Surrogate-model predictions for real and hypothetical materials:

Formula, Symmetry, Case, Functional, Adsorption energy of N by RPBE [eV]
MnV₃₅Fe₃Si₂₅ (manganese vanadium iron silicide), P1, (010) facet, ML-RPBE, -1.60